In place of calculations or measurements, all entries below give a machine-learned model's estimate of what the named method would yield. Some random noise has been added.

ML-HSE06 | the AsZn3V cluster in Si (Fd-3m) | total binding energy (fully separated minus clustered, neutral charge states throughout) | 7.0 eV
When a pair of adjacent defects in SiGe comprising interstitial Cu and Se substituting for Si is treated with ML-HSE06, the pair binding strength (energy by which the neutral pair lies below its separate neutral constituents) is 0.0 eV.
For a cluster of two As and one Sb substituted next to a vacancy in Si (Fd-3m) (remark: all defects neutral), the total vacancy-dopant binding energy expected from ML-HSE06 is 4.88 eV.
The table lists the ML-HSE06 pairwise binding energy for one Ag atom in an interstitial position in the first coordination shell of Li occupying one Si site in SiGe, ordered as zinc blende (the real alloy is random) (remark: all defects neutral) as about 3.08 eV.
The ML-HSE06 data give the binding energy (cost of moving the two defects far apart, all species neutral) for a single Nb atom replacing Ge in the first coordination shell of one Ni atom in place of a host Ge atom in SiGe (F-43m) as about 1.6 eV.
Estimated binding energy for the first-neighbour pair formed by Re at a site normally held by Si and one H atom in place of a host Si atom in Si (remark: all defects neutral) (ML-HSE06): 2.64 eV.
With exchange and correlation described by ML-HSE06, the defect binding energy (pair and separate parts all uncharged, positive means bound) for the O_i defect immediately neighbouring a substitutional Ba atom in Si is 1.7 eV.
For a vacancy decorated with three Mg on adjacent substitutional sites in Ge with an extra Hf atom between lattice sites attached, the sequential binding energy (energy with which the preformed neutral cluster holds one further neutral interstitial) expected from ML-HSE06 is 2.59 eV.
Estimated incremental interstitial binding energy for the complex formed when an interstitial Na atom joins the SiV cluster in germanium (remark: all defects neutral) (ML-HSE06): 1.85 eV.
We report the ML-HSE06 interstitial detachment energy (cost of moving the added interstitial far from the cluster, all species neutral) for the complex formed when one Nb atom in an interstitial position joins a complex of one vacancy and two Zn on adjoining lattice sites in Si (Fd-3m) as 2.4 eV.
For a pair of adjacent defects in SiGe (F-43m) comprising Ni occupying one Ge site and Sr on the Si sublattice, ML-HSE06 gives the pair binding energy (neutral charge states, negative if unbound) as 1.7 eV.
This section concerns a defect pair in Ge with Br on a host lattice site next to substitutional Cl on the Ge site, whose association energy (energy released on pairing, with all species neutral) in ML-HSE06 is 1.9 eV.
We report the ML-HSE06 incremental interstitial binding energy for Ge containing interstitial Li attached to a vacancy decorated with one Te on adjacent substitutional sites (remark: all defects neutral) as 1.8 eV.
The table lists the ML-HSE06 binding energy (separated minus paired, all defects neutral) for an extra Nb atom between lattice sites and one Sb atom in place of a host Ge atom in adjacent positions in the germanium lattice as 0.27 eV.
Evaluating the pair binding strength (energy by which the neutral pair lies below its separate neutral constituents) for a defect pair in SiGe with Y substituting for Si next to one La atom in place of a host Ge atom with ML-HSE06 gives about 2.5 eV.
Q: What is the ML-HSE06 binding energy (energy released when two neutral defects form a neutral pair) for S on the Si sublattice in the first coordination shell of one Cr atom in an interstitial position in silicon? A: 0.85 eV.
